Machine-learning estimates, not calculations

Within estimated r2SCAN+rVV10, Pm-3n Nb3Pt(111) on Fm-3m ZrO2(111) (remark: this method failed a lab check: work of separation) is found to have a work of separation (WoS) of 2.15 J/m².
Cmcm CaAg(111) on Pm-3m SmRh(100) was studied in estimated r2SCAN+rVV10, where its work of separation (WoS) equals 2.47 J/m².